Within ML-hybrid DFT (HSE06), the As₂O₃ (120) surface (space group P4₂/n) (from the bulk band edges) is found to have an ionization energy of 6.82 eV.

the junction between In₀.₃₁₂₅Al₀.₅Ga₀.₁₈₇₅As₀.₀₆₂₅P₀.₉₃₇₅ and Al₀.₄₃₇₅Ga₀.₅₆₂₅As₀.₉₃₇₅Sb₀.₀₆₂₅ (substrate: InP(001)) was studied in ML-HSE06+SOC (remark: this method failed a lab check), where its electron barrier from the first layer into the second equals 0.07 eV.

Within ML-DFT (PBEsol), LiLu₂Sc₂B₄NO₂ (space group Fddd) is found to have an estimated band gap of 0.00 eV.

Within ML-r2SCAN+rVV10 with HSE06 band edges, the hexagonal InGaO₃ (11-20)/cubic CsCl (110) heterojunction is found to have a valence offset (film less substrate) of 0.63 eV.

the ScNb₄Fe₂Mo₁₃ (100) surface (space group Aem2) was studied in ML-DFT (r2SCAN), where its surface energy equals 2.73 J/m2.

Within ML-r2SCAN+rVV10, Cs₃K₄Y₃Cd₃S₁₁ (space group P-1) (remark: without LO-TO splitting) is found to have a highest zone-center phonon frequency of 320 cm-1.

amorphous Ta0.7Tb0.3O2.2 on 4H-SiC was studied in ML-r2SCAN with hybrid band edges (remark: a learned potential made the glass; this method failed a lab check; 4f levels left out), where its electron barrier equals 0.33 eV.

Within ML-r2SCAN+U and HSE06, Rb₂NaCrF₆ (space group R-3m) is found to have a static dielectric constant of 5.96.

Pnma SrY2O4(001) on P4mm BaTiO3(110) was studied in ML-r2SCAN+rVV10 with HSE06 band edges, where its valence offset (film less substrate) equals 0.07 eV.

Within ML-DFT (r2SCAN), Y2Cr3O12 (space group Pbcn) is found to have a mean electron effective mass of 2.8 m_e.

amorphous Sn43Zn43P14 oxide was studied in ML-r2SCAN+rVV10 (remark: a learned potential made the glass), where its Young's modulus equals 102 GPa.

A dilute Ta solute in Hf (space group Im-3m) was studied in ML-DFT (r2SCAN), where its heat of solution from its element equals 0.56 eV.

Within ML-r2SCAN+rVV10, SnBr₂ (space group I4₁/amd) is found to have a mean electron effective mass of 0.39 m_e.

Within ML-hybrid DFT (HSE06), Na₉AcSi₄S₁₂ (space group C2) is found to have an estimated band gap of 3.91 eV.

Rb22As8Se21S3 (space group P213) (at 300 K) was studied in ML-r2SCAN+rVV10, where its isotopically pure lattice thermal conductivity equals 0.249 W/(m K).

Within ML-r2SCAN+rVV10, Mo(110) on RhSi(110) (FeSi structure) (remark: this method failed a lab check) is found to have a work of separation of 4.09 J/m².